* monoclinic ordered CoAs$_{0.5}$P$_{1.5}$(100) slab (P2$_{1}$, no. 4), from the bulk band edges: ML-HSE06 ionisation energy 5.49 eV
* SrGaF5 (P21/c), (10-4) surface, from the bulk band edges: ML-HSE06 ionisation energy 10.47 eV
* rhombohedral FeScO$_{3}$(11$\bar{2}$0) slab (R3c, no. 161), from the bulk band edges: ML-r2SCAN+U ionisation energy 7.03 eV
* CuTeF6 (R-3), (11-20) surface, from the bulk band edges: ML-HSE06 ionisation energy 7.96 eV